Output of a DFT surrogate for known or invented materials (not calculations):

We ran ML-r²SCANh on the samarium gold oxide Sm₃AuO₆ [P1̄] and found that its high-frequency dielectric constant is 4.47.
When CrAgP₂O₆ [P2/c] is calculated with ML-r²SCAN+rVV10 and PBEsol+U, the high-frequency dielectric constant is 3.77.
We ran ML-DFT (r2SCAN) on Tl₂N₄O₃ [Pmc2₁] and found that its electronic dielectric permittivity ε_el (r2SCAN meta-GGA) is 3.72.
When RbMnCl3 [Pm-3m] is calculated with ML-r²SCAN+U and HSE06, the high-frequency dielectric constant is 2.96.
We ran ML-DFT (r2SCAN) on the tin zirconium nitride Sn₃Zr₃N₈ [R3̄m] and found that its electronic dielectric permittivity ε_el (r2SCAN meta-GGA) is 8.2.
When Zn₂Si₂AsP₃ [C2] is calculated with ML-DFT (r2SCAN), the electronic dielectric permittivity ε_el (r2SCAN meta-GGA) is 9.8.
We ran ML-hybrid DFT (HSE06) on the potassium iridium selenide KIrSe₂ [R3̄m] and found that its high-frequency dielectric constant is 8.2.
We ran ML-DFT (r2SCAN) on the barium phosphide BaP₂ [P2₁/c] and found that its high-frequency dielectric constant is 9.2.
We ran ML-hybrid DFT (HSE06) on the gadolinium uranium hafnium oxide Gd₂UHfO₈ [Pmm2] and found that its high-frequency dielectric constant is 4.66.
When Zn2PtO4 [P4322] is calculated with ML-HSE06, on the structure from r²SCAN, the electronic contribution to the relative permittivity at the HSE06 level is 4.94.
We ran ML-hybrid DFT (HSE06) on AgSb₃O₈ [C2/m] and found that its high-frequency dielectric constant is 3.80.
When the barium gold bismuth phosphide Ba₄Au₂BiP [P2/m] is calculated with ML-hybrid DFT (HSE06), the high-frequency dielectric constant is 10.3.
When the lithium zirconium molybdenum oxide Li₂ZrMoO₆ [R3] is calculated with ML-r²SCAN+U and HSE06, the high-frequency dielectric constant is 4.69.
We ran ML-hybrid DFT (HSE06) on HgZn2S3 [Fdd2] and found that its high-frequency dielectric constant is 5.86.
When Sc₃Ge₂InO₈ [C2/m] is calculated with ML-DFT (r2SCAN), the high-frequency dielectric constant is 4.59.
When Ta₂Mg₆Pu₃Ca₆N₁₆ [C2/m] is calculated with ML-DFT (r2SCAN), the electronic dielectric permittivity ε_el (r2SCAN meta-GGA) is 8.5.